compound  symmetry  system  theory  result
TiHgO3  P2_1/c, No. 14  T/K = 300  ML-r²SCAN  lattice thermal diffusivity αL 0.87 mm²/s
Y2O2Se  P-3m1, No. 164  -  ML-HSE06  electronic polarizability 11.6 Å³ per formula unit